# Properties predicted by machine learning for materials that may not exist

[ML-r2SCAN shifted to the HSE06 gap] TlIO4 (space group I41/a): birefringence (λ = 589 nm) = 0.0233